| crystal | symmetry | case | method | mean lattice thermal conductivity with one isotope of each element at 300 K by the Boltzmann equation in r2SCAN [W/(m K)] |
|---|---|---|---|---|
| PbTiO3 | I4/m, #87 | temperature: 300 | ML-r²SCAN | 1.63 |